Ti2Nb5La in I4/mmm was studied in ML-r2SCAN meta-GGA, where its lowest plasma frequency equals 3.83 eV.

Mg4TiTe2Se7 in Cm was studied in ML-r²SCAN+rVV10 and r²SCAN, where its highest polar longitudinal frequency equals 326 cm-1.